# Neural-network predictions for known or invented materials (not simulated directly)

We ran ML-DFT-r2SCAN on Ni2Ir [Immm] and found that its elastic stiffness constant C11 is 395 GPa.

When tetragonal RhIn5 [#140] is calculated with ML-DFT-r2SCAN, the elastic stiffness constant C11 is 102 GPa.

We ran ML-DFT-r2SCAN on tetragonal Hf2Si [#139] and found that its elastic stiffness constant C11 is 187 GPa.

We ran ML-DFT-r2SCAN on hexagonal In2IrSb [#194] and found that its elastic stiffness constant C11 is 157 GPa.

We ran ML-DFT-r2SCAN on hexagonal Y2Co3Ge [#194] and found that its elastic stiffness constant C11 is 186 GPa.

When triclinic Sc3Pt7In2 [#2] is calculated with ML-DFT-r2SCAN, the elastic stiffness constant C11 is 252 GPa.

We ran ML-DFT-r2SCAN on monoclinic Na2Ir3O7 [#15] and found that its elastic stiffness constant C11 is 169 GPa.

We ran ML-DFT-r2SCAN on tetragonal TaWAl6 [#123] and found that its elastic stiffness constant C11 is 245 GPa.

We ran ML-r2SCAN+rVV10 on monoclinic C6H8AgF3O2 [#4] and found that its elastic stiffness constant C11 is 27 GPa.

When orthorhombic Pu2Ni2Zn [#71] is calculated with ML-DFT-r2SCAN, the elastic stiffness constant C11 is 131 GPa.

When cubic InRh4Bi8 [#216] is calculated with ML-r2SCAN+rVV10, the elastic stiffness constant C11 is 110 GPa.

When orthorhombic CaRuRhB2 [#22] is calculated with ML-DFT-r2SCAN, the elastic stiffness constant C11 is 240 GPa.

We ran ML-r2SCAN+rVV10 on orthorhombic ZrSnTe4 [#36] and found that its elastic stiffness constant C11 is 62 GPa.

We ran ML-DFT-r2SCAN on orthorhombic La4ZnGe3 [#25] and found that its elastic stiffness constant C11 is 108 GPa.

When tetragonal Sr6Ca6P4PdRh [#111] is calculated with ML-DFT-r2SCAN, the elastic stiffness constant C11 is 70 GPa.

When monoclinic Nb2Se3 [#12] is calculated with ML-r2SCAN+rVV10, the elastic stiffness constant C11 is 102 GPa.

When tetragonal Sr5Mg5GaAg5 [#140] is calculated with ML-DFT-r2SCAN, the elastic stiffness constant C11 is 48 GPa.

When monoclinic Ti4ZnBa [#12] is calculated with ML-DFT-r2SCAN, the elastic stiffness constant C11 is 90 GPa.

We ran ML-DFT-r2SCAN on Lu2MgY4Ga [P4/mmm] and found that its elastic stiffness constant C11 is 87 GPa.

We ran ML-DFT-r2SCAN on tetragonal RuPdZn2 [#123] and found that its elastic stiffness constant C11 is 259 GPa.

When hexagonal DyTl2 [#194] is calculated with ML-DFT-r2SCAN, the elastic stiffness constant C11 is 95 GPa.

We ran ML-DFT-r2SCAN on Na2Sb2(Y2O4)F6 [C2/c] and found that its elastic stiffness constant C11 is 113 GPa.

When orthorhombic NaCuTiS3 [#62] is calculated with ML-DFT-r2SCAN, the elastic stiffness constant C11 is 88 GPa.

We ran ML-DFT-r2SCAN on LaYNi4In2 [Pmm2] and found that its elastic stiffness constant C11 is 146 GPa.

When monoclinic NiV2O6 [#15] is calculated with ML-r2SCAN+U, the elastic stiffness constant C11 is 114 GPa.

We ran ML-r2SCAN+U on K3Mn(CO3)(PO4) [P21/m] and found that its elastic stiffness constant C11 is 71 GPa.

We ran ML-DFT-r2SCAN on monoclinic SmSnF7 [#14] and found that its elastic stiffness constant C11 is 85 GPa.

We ran ML-DFT-r2SCAN on TaMo4C [Imm2] and found that its elastic stiffness constant C11 is 478 GPa.

We ran ML-DFT-r2SCAN on Y2Pd6Ge [C2/m] and found that its elastic stiffness constant C11 is 186 GPa.

When orthorhombic Np2AlSi [#38] is calculated with ML-DFT-r2SCAN, the elastic stiffness constant C11 is 125 GPa.

We ran ML-DFT-r2SCAN on tetragonal Mg2V3Ru3N [#139] and found that its elastic stiffness constant C11 is 340 GPa.

We ran ML-DFT-r2SCAN on CsY4Ge5 [Cmcm] and found that its elastic stiffness constant C11 is 102 GPa.